Neural-network predictions for known or invented materials (not calculations)

crystal, symmetry, method, surface energy γ [J/m²]
Cu2BaGeTe4(120), No. 40, ML-r2SCAN+rVV10, 0.5